We used a machine-learned model to estimate what the named method would give for every value below; these are not calculations or measurements. Some random noise has been added.

In the case of an interface between PdSn4 and Si(110) containing Ta at an interstitial site (remark: an idealized interface), the interfacial segregation energy from ML-r²SCAN is -1.6 eV.
The ML-r2SCAN+rVV10 number for the impurity-modified work of separation of Pb(111) on MgO(110) with 1.29 ML of H between them (remark: this method failed a lab check: a work of adhesion's change between two substrates) is about 0.64 J/m².
For interstitial Mn attached to a dopant-vacancy complex of composition Te2V in diamond-cubic Ge (Fd-3m), we find the ML-HSE interstitial binding energy (relative to the existing neutral cluster and a distant neutral interstitial, positive if bound) to be 2.7 eV.
Turning to Zr-terminated SrZrO3(010) coated with TiN(001), with 4.5 S atoms per square nanometre at the boundary (remark: this method failed a lab check: a work of adhesion's change between two substrates), the ML-r2SCAN+rVV10 relaxed adhesion energy (work per area to split the interface, minimized over which surface keeps the impurity) amounts to about 0.7 J/m².
The interfacial work of separation (both surfaces relaxed, impurity retained by the one that binds it more strongly) that ML-r²SCAN assigns to the CuAu(101)/MoO2(-101) interface after the addition of H at a dose of 2.8e14 cm^-2 (remark: not checked against measurements) is 0.18 J/m².
[ML-HSE] The binding energy (positive if they attract) (between neutral defects) for a nearest-neighbor B_i–Cl_Ge pair in diamond-cubic germanium is 3.2 eV.
Property: binding energy (positive if they attract) (between neutral defects); system: Cr on Si's site next to O on Ge's site in zinc-blende SiGe (F-43m, an ordered alloy); ML-HSE value: 1.9 eV.
The ML-r²SCAN prediction for the best-site segregation energy (interface minus semiconductor interior) of interstitial Zr where Pt2Si meets Si(110) (remark: an idealized interface) is -2.1 eV.
